{"formula": "δ-Gd2Si2O7", "sg": "#62", "xc": "ML-HSE06", "double refraction": 0.028}
{"formula": "Cu3Nb2LaSr4O15", "sg": "#121", "xc": "ML-r²SCAN+U", "speed of sound (longitudinal) [km s⁻¹]": 6.70}
{"formula": "P63/mmc La(0001) on Pnma LaYO3(100)", "xc": "ML-r²SCAN+rVV10", "potential step due to the interface dipole [eV]": 1.61}
{"formula": "Ge2ON2 (110) on a cadmium cyanamide (01-12) substrate", "xc": "ML-r²SCAN+rVV10", "shortest film–substrate distance [angstrom]": 1.92}